Estimated by a model fitted to DFT

bixbyite Sc2O3, nearest-neighbour configuration of Mg on the Sc sublattice and the In_Sc substitutional defect; estimated HSE06 (remark: shallow levels aren't counted); transition level for +1/0 relative to the VBM 0.62 eV